Estimates, from a fitted model

# ML-estimated polycrystalline shear modulus [gigapascals]; ML-estimated enthalpy of formation from the elements [eV/atom]; ML-estimated Debye temperature [K]
Cr3Cu2 | 69 0.12 437
Ta3Fe2Ge9 | 93 -0.20 390
Cs9Cd2Br13 | 6.3 -1.9 115
MgGeSe3 | 19.3 -0.80 228
Y3Mn0.77Ge0.23C2 | 61 -0.59 405
Sr0.9Ca0.1TiO3 | 107 -3.5 528
Pr2SrFe2O7 | 73 -2.9 447
chromium trihydride | 62 0.09 653
Eu2Se2O9 | 30.8 -2.0 310
O0.92Ni4Sb5.33Sn6.67 | 40.3 -0.30 249
MgLiF3 | 52 -3.6 634
Mg2Cd6Cu5 (I-43m) | 34.2 -0.09 276
ICF3 | 4.46 -1.3 144
Na0.0012Ca0.9988CO3 | 34.8 -2.5 503
Ca0.7Yb0.3 | 8.8 -0.05 173
Ge0.85Sn0.15H | 17.2 0.14 270
Gd2Ir7 | 78 -0.51 228
Tb2SrGa2S7 | 28.0 -1.8 285
TaC0.9604Si0.0196 | 214 -0.73 583
Zn0.74Fe0.18Mg0.08Al1.89Co0.1O4 | 99 -3.0 741
Cd3Br1.4O0.6 (P-3m1) | 12.7 -0.69 147
Al2Co3Pd3O12 | 84 -1.6 516
ErPtPb | 46.2 -0.9 205
Mg15Co3Y4O24 | 93 -3.0 664
Zr1.11Ni2Sn1.89 (P4_2/mnm) | 60 -0.57 325
In0.92Ga0.08P | 34.4 -0.36 310
Mn0.976Fe0.011Ca0.003Zn0.001CO3 | 47.2 -1.8 522
Ti2BS | 110 -1.2 651
Ca0.2805Sr0.0495V2O5 (C2/m) | 36.1 -2.5 451
K0.8Li2.2Sb (Fm-3m) | 17.6 -0.67 280
GdSeBr | 16.2 -2.1 176
Sn2CS | 25.5 -0.03 222